Values estimated by a neural network for real and hypothetical materials

- tetragonal Al9GaMg2 (P4/mmm, tetragonal): ML-DFT-r2SCAN formation energy 0.0 eV/atom
- Rb3La2Ta10TlO30 (Cc): ML-DFT-r2SCAN formation energy -3.1 eV/atom